Estimates, from a fitted model

# ML-estimated volume per atom [Å³ per atom]
Sm₂Ga₉W₅ 16.92
K₂H₆SeSO₁₀ 12.27
CsBi₅PbO₉ 19.06
Ga₂VO₄(PO₄) 12.99
Y₆Si₂Ru (P6̄2m) 25.1
Ba3NaC2O7F3 14.88
Ca₅Pd₃ 26.2
Yb2Ho3Pt4Rh3 18.73
RbNa4FeO4 15.82
Er₄As₆O₂₁ 12.72
K₂Mg₃Ge₂S₈ 24.0
H₈MoN₂O₄ 9.41
SnCs₄(NF)₂ 27.7
MgAg2GeS4 22.1
SiSn₆P₂H₁₈Br₄ (P2₁/c) 17.51
CoMoF₆ 13.35
Al₁.₂B₄.₈O 8.10
YbIr₂Ge₂ 17.24
Cs7Ca4P45 26.8
AlHgI₄ 41.0
CsTmSCl₂O₃ 23.8
NaLaEuF₇ 13.97
Be0.94Al0.06 8.62
Sc0.2Hf0.8 (P63/mmc) 22.7